Predictions of a model fitted to DFT for possibly hypothetical materials

When the Ba-Mn-Al compound BaMn2Al (space group R-3m) is calculated with ML-r2SCAN, the plasmonic quality −ε1/ε2 at 633 nm is 0.18.
We ran ML-r2SCAN on the Sr-Sn-Bi compound Sr2Sn6Bi (space group P-3m1) and found that its plasmonic quality −ε1/ε2 at 633 nm is 0.51.
When RuIr2PdSb (space group P21/m) is calculated with ML-r2SCAN, the plasmonic quality −ε1/ε2 at 633 nm is 0.18.
When Ge2ZnIn (space group P4/mmm) is calculated with ML-r2SCAN, the plasmonic quality −ε1/ε2 at 633 nm is 0.98.
When calcium tantalum phosphide (CaTaP) (space group P6_3/mmc) is calculated with ML-r2SCAN, the plasmonic quality −ε1/ε2 at 633 nm is 0.02.
When Nb7Sb7Te26 (space group P2/m) is calculated with ML-r2SCAN, the plasmonic quality −ε1/ε2 at 633 nm is 0.00.
We ran ML-r2SCAN on Mg6In2Zn (space group P-62m) and found that its plasmonic quality −ε1/ε2 at 633 nm is 1.11.
We ran ML-r2SCAN on the La-Ni-In compound LaNi6In6 (space group Immm) and found that its plasmonic quality −ε1/ε2 at 633 nm is 0.14.
We ran ML-r²SCAN+rVV10 on K2LiMnAs2 (space group Ibam) and found that its plasmonic quality −ε1/ε2 at 633 nm is 0.02.
When the Sr-Ni-Pt-Al compound SrNi2PtAl4 (space group R-3m) is calculated with ML-r2SCAN, the plasmonic quality −ε1/ε2 at 633 nm is 0.32.
When Li7Nb42In2Pd12Pt2 (space group Pm-3) is calculated with ML-r2SCAN, the plasmonic quality −ε1/ε2 at 633 nm is 0.24.
We ran ML-r2SCAN on the Sc-Nb-Al compound Sc6Nb10Al7 (space group Pbam) and found that its plasmonic quality −ε1/ε2 at 633 nm is 0.10.
When the Y-Sc-In-Au compound Y3Sc4In8Au2 (space group Pnc2) is calculated with ML-r2SCAN, the plasmonic quality −ε1/ε2 at 633 nm is 0.11.
We ran ML-r2SCAN on the Mg-Ni compound Mg2Ni (space group Pnma) and found that its plasmonic quality −ε1/ε2 at 633 nm is 0.36.
When the Th-Sc-Zn compound Th2ScZn9 (space group R-3m) is calculated with ML-r2SCAN, the plasmonic quality −ε1/ε2 at 633 nm is 0.24.
We ran ML-r2SCAN on the Pd-Zr-Ru compound PdZr3Ru2 (space group P4/mmm) and found that its plasmonic quality −ε1/ε2 at 633 nm is 0.08.